Surrogate-model predictions

| Compound | Case | Method | Remark | Result |
|---|---|---|---|---|
| cubic diamond (C) | substitutional vanadium atom next to a substitutional arsenic atom | ML-predicted HSE06 | shallow levels aren't counted | (+1/+2) level relative to the valence band maximum 1.02 eV |
| c-BAs | W_B–Be_B center | ML-predicted HSE06 | - | pair binding energy (neutral defects, positive means attraction) 1.89 eV |